According to ML-DFT-r2SCAN, CoNi₆Pd (Fm3̄m) has an estimated bandgap of 0.0 eV.